Surrogate-model predictions

Compound; Functional; Remark; Result
Fm-3m Au(111) on I4/mcm W2B(001); ML-estimated r²SCAN+rVV10; -; work per unit area to separate the interface into two free surfaces 3.88 J/m^2
R-3m PtCoO2(0001)/P42/mnm TaO2(101) stack; ML-estimated r²SCAN+rVV10; -; work per unit area to separate the interface into two free surfaces 4.81 J/m^2
Cm B4C(010)/P63/mmc BaAgP(10-10) stack; ML-estimated r²SCAN+rVV10; -; work per unit area to separate the interface into two free surfaces 1.62 J/m^2
Fm-3m Al(100)/Cmc21 BaMgF4(010) stack; ML-estimated r²SCAN+rVV10; this method failed a lab check: work of separation; work per unit area to separate the interface into two free surfaces 0.29 J/m^2
Pbcm CaNb2O4(010)/Fd-3m Ge(111) stack; ML-estimated r²SCAN+rVV10; -; work per unit area to separate the interface into two free surfaces 1.32 J/m^2
Pnma CaH2(011) on P4/nmm TmOI(001); ML-estimated r²SCAN+rVV10; -; work per unit area to separate the interface into two free surfaces 0.22 J/m^2
R-3m RbLaS2(0001)/P42/nmc HfO2(101) stack; ML-estimated r²SCAN+rVV10; -; work per unit area to separate the interface into two free surfaces 0.21 J/m^2
P42/mnm TaO2(101)/P63mc MoN(11-20) stack; ML-estimated r²SCAN+rVV10; -; work per unit area to separate the interface into two free surfaces 3.6 J/m^2
Pnma PdSi(011)/P63/mmc PdTe(10-10) stack; ML-estimated r²SCAN+rVV10; -; work per unit area to separate the interface into two free surfaces 1.63 J/m^2
F-43m ScPtSb(110)/Pnma GeS(001) stack; ML-estimated r²SCAN+rVV10; -; work per unit area to separate the interface into two free surfaces 0.94 J/m^2
CoAl(110) coating on SrSnO3(001); ML-estimated r²SCAN+rVV10; this method failed a lab check: a work of adhesion's change between two substrates; reversible work per unit area to separate the interface into two free surfaces 2.42 J/m^2
Fm-3m LaH2(111)/Pm-3m NiAl(110) stack; ML-estimated r²SCAN+rVV10; -; work per unit area to separate the interface into two free surfaces 1.8 J/m^2
Pnma HfSi(210) on Pnma CaMnO3(010); ML-estimated r²SCAN+rVV10; this method failed a lab check: work of separation; work per unit area to separate the interface into two free surfaces 2.95 J/m^2
Fm-3m YH2(110)/P63/mmc C(0001) stack; ML-estimated r²SCAN+rVV10; -; work per unit area to separate the interface into two free surfaces 1.02 J/m^2
Fddd TiSi2(111)/Pm-3m Ca3PN(100) stack; ML-estimated r²SCAN+rVV10; this method failed a lab check: work of separation; work per unit area to separate the interface into two free surfaces 1.87 J/m^2
P6/mmm LaCu2(0001)/R-3c CaCO3(0001) stack; ML-estimated r²SCAN+rVV10; this method failed a lab check: work of separation; work per unit area to separate the interface into two free surfaces 0.81 J/m^2